formula	functional	remark	formation energy relative to the pure elements [eV per atom]
a-Si13.9Sn12.5In5.9Ga2.4O65.3	ML-r2SCAN+rVV10	a learned potential made the glass	-2.2
amorphous Hf85Nb15 oxide	ML-r2SCAN+rVV10	a learned potential made the glass	-3.6
amorphous Al-doped Nb2O5 (18 cation % Al)	ML-r2SCAN+rVV10	a learned potential made the glass	-2.9
amorphous Hf90Ca10 oxide	ML-r2SCAN+rVV10	a learned potential made the glass	-3.7